formula  symmetry  system  theory  remark  result
Y8In7  Fm-3m  -  ML-r2SCAN meta-GGA  -  predicted energy band gap 0.0 eV
solid solution of osmium in gold at a temperature of 750 K  -  -  ML-r2SCAN meta-GGA  -  Gibbs energy of GB segregation -0.1 eV
TaFeAs  Pnma  (101) surface  ML-r2SCAN meta-GGA  -  work function φ 4.2 eV
amorphous Y0.7Ga0.3O1.5 on GaN  -  -  ML-r²SCAN with hybrid band edges  a learned potential made the glass; this method failed a lab check  electron injection barrier 1.2 eV
AlCuCa  P-6m2  (0001) slab  ML-GGA-PBEsol  -  work function φ 2.4 eV
OsEu2H6  P1  -  ML-r2SCAN meta-GGA  -  bulk modulus B 53 GPa
W4Ir6MoFe6Sc  Cmc21  -  ML-GGA-PBEsol  -  room-temperature resistivity 79 μΩ cm
largely disordered CrTi on amorphous HfO2 with 2 O/nm² between them  -  -  ML-r2SCAN meta-GGA  a learned potential made the glass  ideal work of separation with unrelaxed surfaces 4.1 J/m²
Zr9SnO20  C2/m  Nb on Zr's site  ML-HSE06 hybrid DFT  further charges may be stable  (0/-) thermodynamic transition level above the valence band edge 4.3 eV
amorphous Ge–Si–Te–Se (12 at.% Ge, 23 at.% Si, 14 at.% Te and 51 at.% Se)  -  -  ML-HSE06 hybrid DFT  a learned potential made the glass  predicted band gap excluding tail states 2.3 eV
Pt3Hf2  Fdd2  neutral Hf-site vacancy, Hf-rich growth conditions  ML-r2SCAN meta-GGA  -  formation energy 3.6 eV
NbAs2(20-1) (C2/m) on top of BaBr2(001) (Pnma)  -  -  ML-r²SCAN+rVV10 with HSE06 band edges  this method failed a lab check  n-type Schottky barrier height 3.0 eV